an ML model of the bands' velocities (r²SCAN, with PBEsol's spin-orbit correction) predicts that Hf₇ZnSn₄ intermetallic (R3̄m) has an intraband plasma energy at the r2SCAN level of 2.8 eV.

ML-r2SCAN gives Sr₂Pt₃Cu intermetallic (R3̄m) a Drude plasma energy ħΩ_p of 4.1 eV.

ML-r2SCAN predicts that Ba₃Ni₄Co₇ intermetallic (C2/m) has a Drude plasma energy ħΩ_p of 2.3 eV.

ML-r2SCAN predicts that Ag2 Fe1 P2 Ru1 (P4/nmm) has a Drude plasma energy ħΩ_p of 2.9 eV.

ML-r²SCAN+rVV10 gives Ba₂Au₅Bi₃ intermetallic (Ibam) a Drude plasma energy ħΩ_p of 2.9 eV.

ML-r2SCAN gives IrCuFe intermetallic (P6̄m2) a Drude plasma energy ħΩ_p of 5.1 eV.

ML-r2SCAN predicts that Y2CuSn3 (Fmmm) has a Drude plasma energy ħΩ_p of 3.0 eV.

ML-r2SCAN predicts that Ba4BiIr3O12 (C2/m) has a Drude plasma energy ħΩ_p of 0.6 eV.

ML-r2SCAN gives Sc₂Pt₃Ag₃ intermetallic (P6₃/mmc) a Drude plasma energy ħΩ_p of 4.0 eV.

ML-r2SCAN gives Hf₇Fe₃B₈ (hafnium iron boride) (P6/mmm) a Drude plasma energy ħΩ_p of 2.5 eV.

ML-r2SCAN predicts that V₁₂AlSb₃ (vanadium aluminum antimonide) (Pmmm) has a Drude plasma energy ħΩ_p of 2.0 eV.

ML-r2SCAN predicts that Ti2CoP (P21/m) has a Drude plasma energy ħΩ_p of 2.8 eV.

ML-r²SCAN+rVV10, from the Fermi surface gives TcPd₂ intermetallic (Pm3̄m) an average Drude plasma frequency of 5.9 eV.

ML-r²SCAN+rVV10, from the Fermi surface predicts that LaTh₆ScC₈ (lanthanum thorium scandium carbide) (P4/nbm) has an average Drude plasma frequency of 2.9 eV.

ML-r2SCAN predicts that V₃Cr₂Pd intermetallic (P4/mmm) has a Drude plasma energy ħΩ_p of 3.4 eV.

ML-r2SCAN predicts that Zr8La4O3N (R-3m) has a Drude plasma energy ħΩ_p of 2.7 eV.

ML-r2SCAN gives NbInPt₂ intermetallic (Pm3̄m) a Drude plasma energy ħΩ_p of 5.9 eV.

ML-r2SCAN predicts that Ti₃MnAu₂ intermetallic (Cmmm) has a Drude plasma energy ħΩ_p of 3.4 eV.

ML-r2SCAN predicts that La₂Pd₁₂P₇ (lanthanum palladium phosphide) (P3̄) has a Drude plasma energy ħΩ_p of 2.5 eV.

ML-r2SCAN gives ordered Mg₃.₇₅Zn₀.₂₅Bi (P4/mmm) a Drude plasma energy ħΩ_p of 5.3 eV.

ML-r2SCAN predicts that Ni₅B₃ (nickel boride) (I4/mcm) has a Drude plasma energy ħΩ_p of 3.4 eV.

ML-r2SCAN gives Fe₂Mo₂Sn intermetallic (Cmmm) a Drude plasma energy ħΩ_p of 3.5 eV.

ML-r²SCAN+rVV10 gives Sc4BiSb3 (I4/mmm) a Drude plasma energy ħΩ_p of 2.5 eV.

ML-r2SCAN predicts that La6Fe3Se (P21/m) has a Drude plasma energy ħΩ_p of 1.2 eV.